Within ML-PBE0, Ga16P8I13Br11 in P1 is found to have an estimated lowest direct bandgap of 3.0 eV.